Values estimated by a neural network for materials that may not exist (not first-principles results)

tetragonal MoS (space group P4/nmm), S and Mo on each other's sites, charge: 0
functional: ML-r²SCAN
antisite pair formation energy (nearby sites): 5.34 eV

trigonal Mg6As3P (space group P-3m1), P and As on each other's sites, charge: 0
functional: ML-r²SCAN+rVV10
antisite pair formation energy (nearby sites): 0.08 eV

columbite MgNb2O6, Mg and Nb on each other's sites, charge: 0
functional: ML-r²SCAN
antisite pair formation energy (nearby sites): 1.39 eV

tetragonal AcCuOS (space group P4/nmm), Cu and Ac on each other's sites, charge: 0
functional: ML-r²SCAN
antisite pair formation energy (nearby sites): 6.78 eV

cubic Al4Sb3As (space group P-43m), As and Sb on each other's sites, charge: 0
functional: ML-r²SCAN+rVV10
antisite pair formation energy (nearby sites): -0.15 eV

rhombohedral CoPtO2 (space group R-3m), Co and Pt on each other's sites, charge: 0
functional: ML-r²SCAN+U
antisite pair formation energy (nearby sites): 3.35 eV

hexagonal MgHg3In2 (space group P-6m2), Hg and In on each other's sites, charge: 0
functional: ML-r²SCAN
antisite pair formation energy (nearby sites): -0.02 eV

WN3 (space group R-3m), N and W on each other's sites, charge: 0
functional: ML-r²SCAN
antisite pair formation energy (nearby sites): 5.63 eV